Rough figures, taken from calculations and perturbed at random

According to approximate DFT-HSE06, the P<sub>C</sub>-C<sub>i</sub> associate in 4H-silicon carbide (remark: P_C–C_i(+3) has rearranged away from the named sites) has an E<sub>bind</sub> (P<sub>C</sub><sup>+</sup> + C<sub>i</sub><sup>2+</sup> → (P<sub>C</sub>-C<sub>i</sub>)<sup>3+</sup>, energy released on pairing) of -0.46 eV.
According to approximate DFT-HSE06, the Te<sub>As</sub>-V<sub>Ga</sub> associate in CuAu-I ordered As<sub>2</sub>GaIn [P-4m2, no. 115] (ordered alloy phase) (remark: v_Ga can rearrange into a lower defect) has an E<sub>bind</sub> (neutral defects, energy released on pairing) of 1.63 eV.
According to approximate DFT-HSE06, the C<sub>Si</sub>-Ni<sub>i</sub> associate in silicon (Si) has an E<sub>bind</sub> (C<sub>Si</sub><sup>0</sup> + Ni<sub>i</sub><sup>0</sup> → (C<sub>Si</sub>-Ni<sub>i</sub>)<sup>0</sup>, energy released on pairing) of 0.45 eV.
According to approximate DFT-HSE06, the Zn<sub>Sn</sub>-H<sub>i</sub> associate in cassiterite (stannic oxide) has an E<sub>bind</sub> (Zn<sub>Sn</sub><sup>2-</sup> + H<sub>i</sub><sup>+</sup> → (Zn<sub>Sn</sub>-H<sub>i</sub>)<sup>-</sup>, energy released on pairing) of 1.5 eV.
According to approximate DFT-HSE06, the O<sub>Se</sub>-H<sub>i</sub> associate in 2H-tungsten diselenide has an E<sub>bind</sub> (O<sub>Se</sub><sup>0</sup> + H<sub>i</sub><sup>0</sup> → (O<sub>Se</sub>-H<sub>i</sub>)<sup>0</sup>, energy released on pairing) of 0.12 eV.
At the approximate DFT-HSE06 level, the Mg<sub>Al</sub>-Si<sub>Al</sub> associate in alpha-aluminium oxide [R-3c, no. 167] shows an E<sub>bind</sub> (Fermi energy at the valence band edge, energy released on pairing) of -0.22 eV.
At the approximate DFT-HSE06 level, the Al<sub>Ga</sub>-Li<sub>i</sub> associate in gallium(III) nitride (GaN) shows an E<sub>bind</sub> (Al<sub>Ga</sub><sup>0</sup> + Li<sub>i</sub><sup>+</sup> → (Al<sub>Ga</sub>-Li<sub>i</sub>)<sup>+</sup>, energy released on pairing) of 0.05 eV.
At the approximate DFT-HSE06 level, the In<sub>Hf</sub>-Nb<sub>Hf</sub> associate in monoclinic hafnium dioxide shows an E<sub>bind</sub> (neutral defects, energy released on pairing) of 3.08 eV.
At the approximate DFT-HSE06 level, the Al<sub>B</sub>-Si<sub>B</sub> associate in hexagonal boron nitride shows an E<sub>bind</sub> (Fermi energy at mid-gap, energy released on pairing) of 0.16 eV.
At the approximate DFT-HSE06 level, the B<sub>Ge</sub>-V<sub>Ge</sub> associate in germanium (Ge) shows an E<sub>bind</sub> (B<sub>Ge</sub><sup>-</sup> + V<sub>Ge</sub><sup>2-</sup> → (B<sub>Ge</sub>-V<sub>Ge</sub>)<sup>3-</sup>, energy released on pairing) of -0.26 eV.
According to approximate DFT-HSE06, the Ga<sub>As</sub>-V<sub>As</sub> associate in gallium(III) arsenide (GaAs) (remark: Ga_As–v_As can rearrange into a lower defect; v_As can rearrange into a lower defect) has an E<sub>bind</sub> (Ga<sub>As</sub><sup>2-</sup> + V<sub>As</sub><sup>+</sup> → (Ga<sub>As</sub>-V<sub>As</sub>)<sup>-</sup>, energy released on pairing) of 0.61 eV.
According to approximate DFT-HSE06, the Li<sub>Ga</sub>-Sn<sub>Ga</sub> associate in monoclinic gallia has an E<sub>bind</sub> (Li<sub>Ga</sub><sup>+</sup> + Sn<sub>Ga</sub><sup>+</sup> → (Li<sub>Ga</sub>-Sn<sub>Ga</sub>)<sup>2+</sup>, energy released on pairing) of 0.03 eV.
At the approximate DFT-HSE06 level, the Ca<sub>Al</sub>-V<sub>Al</sub> associate in aluminum nitride (AlN) (remark: the host may rearrange around Ca_Al–v_Al(0); Ca_Al–v_Al can rearrange into a lower defect; v_Al can rearrange into a lower defect) shows an E<sub>bind</sub> (Ca<sub>Al</sub><sup>0</sup> + V<sub>Al</sub><sup>0</sup> → (Ca<sub>Al</sub>-V<sub>Al</sub>)<sup>0</sup>, energy released on pairing) of 1.5 eV.
At the approximate DFT-HSE06 level, the Ge<sub>Si</sub>-Sn<sub>Si</sub> associate in quartz (silicon dioxide) [P3<sub>2</sub>21, no. 154] shows an E<sub>bind</sub> (neutral defects, energy released on pairing) of 0.27 eV.
At the approximate DFT-HSE06 level, the Al<sub>Zr</sub>-V<sub>O</sub> associate in monoclinic zirconium oxide [P2<sub>1</sub>/c, no. 14] shows an E<sub>bind</sub> (neutral defects, energy released on pairing) of 3.61 eV.
At the approximate DFT-HSE06 level, the Ga<sub>Mg</sub>-V<sub>O</sub> associate in magnesia (MgO) shows an E<sub>bind</sub> (Ga<sub>Mg</sub><sup>-</sup> + V<sub>O</sub><sup>0</sup> → (Ga<sub>Mg</sub>-V<sub>O</sub>)<sup>-</sup>, energy released on pairing) of 1.14 eV.